Estimates, from a fitted model

# ML-estimated band gap [eV]; ML-estimated coefficient of linear thermal expansion [10⁻⁶ K⁻¹]; ML-estimated formation enthalpy [eV/atom]; ML-estimated Debye temperature [kelvin]
Y2ScCrO6 | 3.2 9 -3.56 570
KP4IO6 | 4.3 24 -1.85 260
K3Li6Zr2As9Se22 | 1.4 24 -0.76 200
Ca2CdWS6 | 1.9 13 -1.29 250
Rb0.06Cs0.94EuBr3 | 2.9 29 -2.27 130
La2Se1.8S1.2 | 2.3 13 -2.40 260
NbCl0.08Br1.92 | 1.1 22 -1.07 180
B0.98C0.02N | 6.0 2.9 -1.29 1400
C2/c Sn2W3O8 | 1.6 7.7 -1.84 300
Ag6AsClO5 | 1.8 18 -0.61 190
Rb2IrI1.5Br4.5 | 1.8 41 -1.10 110
CdAl4Sb4O | 1.0 7.2 -0.55 240
InAsS3 | 2.0 15 -0.43 220
Sr3AlB3O9 | 6.7 12 -3.21 490
F-43m Cd7Se5AuBr | 1.5 14 -0.57 170
KSc(NH2)4 | 4.0 22 -0.52 400
Ni0.93Sn0.07O | 3.6 11 -1.28 570
P-1 Bi4O11P2 | 3.3 10 -1.87 290
Sr2ScPN4 | 2.9 10 -1.38 480
Ce0.8Dy0.2CoTeO | 0.8 12 -1.91 230
Yb2Re2O7 | 1.1 7.1 -2.59 420
Cd4Ga5KS12 | 2.9 9 -0.93 240
SnZr0.74Ti0.26Se3 | 0.8 12 -1.02 200
Cu2TeSn2S4Co | 0.9 12 -0.44 240